# Values estimated by a neural network for known or invented materials

With ML-r²SCAN, we obtain for NaB12 [I-42m] a shear modulus of 129 GPa.

With ML-r²SCAN, we obtain for Ba7Gd2Mg9AlO21 [#14] a shear modulus of 55 GPa.

With ML-r²SCAN, we obtain for La2HfGaCu12 [#129] a shear modulus of 32.2 GPa.

Calculations on Sc11Ga20ReO48 [#22] with ML-r²SCAN yield a shear modulus of 84 GPa.

With ML-r²SCAN, we obtain for Ca2InTaTe6 [P21/c] a shear modulus of 17.6 GPa.

Calculations on Cs5InTe3 [#1] with ML-r²SCAN yield a shear modulus of 4.12 GPa.

With ML-r²SCAN, we obtain for Ag3Ni20P6 [Fm-3m] a shear modulus of 60 GPa.

With ML-r²SCAN, we obtain for Sr4Pb4FeAl3P4O24 [#215] a shear modulus of 67 GPa.

Calculations on Sb2CO6 [#2] with ML-r2SCAN+rVV10 yield a shear modulus of 22.0 GPa.

With ML-r2SCAN+U+rVV10, we obtain for Mn3CrP6Te2O24 [P1] a shear modulus of 30.0 GPa.

Calculations on Ba2Ca3Be4Pt6 [#166] with ML-r²SCAN yield a shear modulus of 24.9 GPa.

With ML-GGA-PBEsol, we obtain for Hf4PtN2 [Cmcm] a shear modulus of 112 GPa.